Estimated by a model fitted to DFT

formula  functional  remark  work of separation W_sep [J m-2]
hexagonal TaS2(0001) covered by β-Ta2N(11-2-1)  ML-r²SCAN+rVV10  -  2.3
P63mc MoN(10-10) on I41md NbAs(001)  ML-r²SCAN+rVV10  -  4.6
fcc Al(111) covered by hexagonal Nb2AlC(0001)  ML-r²SCAN+rVV10  -  3.87
orthorhombic CaZrO3(100) covered by orthorhombic Ag2SO4(011)  ML-r²SCAN+rVV10  -  1.36
hexagonal Pt2Ge(10-11) covered by fcc Pt(111)  ML-r²SCAN+rVV10  -  3.3
Fm-3m Pb(111) on R-3m B6O(0001)  ML-r²SCAN+rVV10  this method failed a lab check: work of separation  1.98
cubic TiNiSn(110) covered by C15 NdMg2(100)  ML-r²SCAN+rVV10  this method failed a lab check: work of separation  2.62
P4mm BaTiO3(100) on I4/mmm Ba2ZrS4(001)  ML-r²SCAN+rVV10  -  0.7